Properties predicted by machine learning for real and hypothetical materials

ML-r2SCAN+rVV10 with HSE06 band edges run on Cmcm Ca3VN3(010) on I-42d CuGaS2(103) finished: valence band discontinuity ΔE_v (positive if higher in Ca3VN3) = 0.29 eV
ML-r2SCAN+rVV10 with HSE06 band edges run on Fm-3m BaO(100) on R-3 Y6WO12(11-20) finished: valence band discontinuity ΔE_v (positive if higher in BaO) = 0.86 eV
ML-r2SCAN+rVV10 with HSE06 band edges run on hexagonal CdSe(10-10) covered by CaZn2As2(0001) finished: valence band discontinuity ΔE_v (positive if higher in CaZn2As2) = 1.11 eV
ML-r2SCAN+rVV10 with HSE06 band edges run on Mg2GeO4(110) covered by BiOBr(001) finished: valence band discontinuity ΔE_v (positive if higher in BiOBr) = 0.33 eV
ML-r2SCAN+rVV10 with HSE06 band edges run on AgAlTe2(110) covered by LiCl(100) finished: valence band discontinuity ΔE_v (positive if higher in LiCl) = -3.21 eV
ML-r2SCAN+rVV10 with HSE06 band edges run on ε-GaSe(0001) covered by Sr2NI(0001) finished: valence band discontinuity ΔE_v (positive if higher in Sr2NI) = -0.70 eV
ML-r2SCAN+rVV10 with HSE06 band edges run on NaCl(100) covered by In2Si2O7(110) finished: valence band discontinuity ΔE_v (positive if higher in In2Si2O7) = -0.12 eV
ML-r2SCAN+rVV10 with HSE06 band edges run on R-3 ZnGeO3(0001) on I41/a CaMoO4(001) finished: valence band discontinuity ΔE_v (positive if higher in ZnGeO3) = 1.21 eV
ML-r2SCAN+rVV10 with HSE06 band edges run on monoclinic ZrO2(11-1) covered by trigonal La2O3(01-11) finished: valence band discontinuity ΔE_v (positive if higher in La2O3) = 0.39 eV
ML-r2SCAN+rVV10 with HSE06 band edges run on Cmc21 Rb2S3(010) on P2/c ScNbO4(110) finished: valence band discontinuity ΔE_v (positive if higher in Rb2S3) = 2.70 eV
ML-r2SCAN+rVV10 with HSE06 band edges run on BaZrN2(001) covered by CaS(100) finished: valence band discontinuity ΔE_v (positive if higher in CaS) = -0.71 eV
ML-r2SCAN+rVV10 with HSE06 band edges run on K3P(0001) covered by SrGa4O7(100) finished: valence band discontinuity ΔE_v (positive if higher in SrGa4O7) = -2.99 eV